# Approximate values from a learned model for possibly hypothetical materials (not first-principles results)

HfGe2N3 (I4/mmm, No. 139) by ML-r2SCAN => bulk modulus K 176 GPa
Ti9Be8Al4W3N12 (Pm, No. 6) by ML-r2SCAN => bulk modulus K 234 GPa
K2SiAs2 (Ibam, No. 72) by ML-r2SCAN+rVV10 => bulk modulus K 26 GPa
MgMn2AuN (P4/mmm, No. 123) by ML-r2SCAN => bulk modulus K 120 GPa